Machine-learning estimates, not calculations

cubic BaSnO3(100) covered by hexagonal Co(0001) was studied in ML-r2SCAN+rVV10 (remark: this method failed a lab check: work of separation), where its work of separation equals 1.77 J m-2. Within ML-r2SCAN+rVV10, hexagonal Hf5Ge3(10-10) covered by body-centered tetragonal In(001) is found to have a work of separation of 2.61 J m-2. hexagonal Ru(0001) covered by cubic Mo3Ga(111) was studied in ML-r2SCAN+rVV10, where its work of separation equals 5.18 J m-2. rhombohedral RbHoSe2(10-11) covered by fcc Ag(100) was studied in ML-r2SCAN+rVV10 (remark: this method failed a lab check: work of separation), where its work of separation equals 0.67 J m-2. orthorhombic Ti6Ge5(010) covered by L12 NbRh3(110) was studied in ML-r2SCAN+rVV10, where its work of separation equals 4.97 J m-2. Within ML-r2SCAN+rVV10, cementite-type Cr3C(010) covered by hexagonal Ti(0001) is found to have a work of separation of 5.69 J m-2. Within ML-r2SCAN+rVV10, cubic BaZrO3(110) covered by cubic Th3P4(110) is found to have a work of separation of 1.58 J m-2. Within ML-r2SCAN+rVV10, tetragonal Pd4S(100) covered by trigonal Ta2C(0001) is found to have a work of separation of 4.98 J m-2. Within ML-r2SCAN+rVV10, rhombohedral Sr3P2O8(01-12) covered by tetragonal HfO2(100) is found to have a work of separation of 1.94 J m-2. the CuAu(101)/ThO2(110) interface was studied in ML-r2SCAN+rVV10 (remark: this method failed a lab check: a work of adhesion's change between two substrates), where its work of separation equals 0.98 J m-2. perovskite CaSnO3(010) covered by tetragonal Cu2ZnSnSe4(100) was studied in ML-r2SCAN+rVV10, where its work of separation equals 0.49 J m-2. Within ML-r2SCAN+rVV10, cubic PbS(110) covered by L12 Ni3Si(110) (remark: this method failed a lab check: work of separation) is found to have a work of separation of 2.25 J m-2. Within ML-r2SCAN+rVV10, fcc Cu(100) covered by tetragonal NbP(101) is found to have a work of separation of 3.07 J m-2. the Co(0001)/HfGeO4(001) interface was studied in ML-r2SCAN+rVV10 (remark: this method failed a lab check: a work of adhesion's change between two substrates), where its work of separation equals 1.23 J m-2. hexagonal CaAgAs(10-10) covered by hexagonal YGa2(10-11) was studied in ML-r2SCAN+rVV10 (remark: this method failed a lab check: work of separation), where its work of separation equals 1.89 J m-2. orthorhombic SrCaGe(100) covered by cubic MgS(100) was studied in ML-r2SCAN+rVV10, where its work of separation equals 0.5 J m-2.